Machine-learning estimates, not calculations

| Crystal | Functional | Remark | Result |
|---|---|---|---|
| P63/mmc BN(0001) on R-3c Cr2O3(0001) | ML-r2SCAN+rVV10 | - | interface separation energy 0.44 J/m^2 |
| F-43m ZnS(110) on Pa-3 MgSe2(100) | ML-r2SCAN+rVV10 | - | interface separation energy 0.4 J/m^2 |
| Sr(111) on CaMoO4(001) (scheelite structure) | ML-r2SCAN+rVV10 | this method failed a lab check: a work of adhesion's change between two substrates | work of interfacial separation per unit area 1.14 J/m^2 |
| VB(010) on top of ScNiSb(100) | ML-r2SCAN+rVV10 | this method failed a lab check: work of separation | interface separation energy 3.19 J/m^2 |
| Al3Sc(111)/Y2Si2O7(111) (thortveitite type) | ML-r2SCAN+rVV10 | this method failed a lab check: a work of adhesion's change between two substrates | work of interfacial separation per unit area 0.98 J/m^2 |
| Fm-3m Na2Te(111) on P3121 Se(10-10) | ML-r2SCAN+rVV10 | - | interface separation energy 0.35 J/m^2 |
| Pnnm InS(101) on Fd-3m ZnGa2O4(111) | ML-r2SCAN+rVV10 | - | interface separation energy 2.11 J/m^2 |
| P63/mmc Ru(0001) on P42/mmc PtS(101) | ML-r2SCAN+rVV10 | this method failed a lab check: work of separation | interface separation energy 2.82 J/m^2 |